Machine-learning estimates (not simulated directly)

* tetragonal Tb2O2Te(101) deposited on tetragonal Cu2HgGeS4(001): ML-r2SCAN+rVV10 with HSE06 band edges (remark: 4f levels left out) valence band lineup (Tb2O2Te measured from Cu2HgGeS4) 0.55 eV
* rhombohedral Bi2GeTe4(0001) deposited on monoclinic Ga2O3(100): ML-r2SCAN+rVV10 with HSE06 band edges valence band lineup (Bi2GeTe4 measured from Ga2O3) 2.76 eV
* P63/mmc K3P(10-10) on P-6m2 InSe(0001): ML-r2SCAN+rVV10 with HSE06 band edges valence band lineup (K3P measured from InSe) 0.97 eV
* cubic RbCl(100) deposited on cubic Cu3NbSe4(110): ML-r2SCAN+rVV10 with HSE06 band edges valence band lineup (RbCl measured from Cu3NbSe4) -2.75 eV
* rhombohedral ZnPtF6(01-12) deposited on cubic GaP(110): ML-r2SCAN+rVV10 with HSE06 band edges valence band lineup (ZnPtF6 measured from GaP) -2.88 eV
* cubic BeS(100) deposited on orthorhombic PbBi2S4(001): ML-r2SCAN+rVV10 with HSE06 band edges valence band lineup (BeS measured from PbBi2S4) -0.14 eV
* Pm-3m Rb3AuO(110) on P-31m CaSb2O6(10-12): ML-r2SCAN+rVV10 with HSE06 band edges valence band lineup (Rb3AuO measured from CaSb2O6) 3.62 eV
* cubic PbF2(111) deposited on cubic BaO(100): ML-r2SCAN+rVV10 with HSE06 band edges valence band lineup (PbF2 measured from BaO) -2.24 eV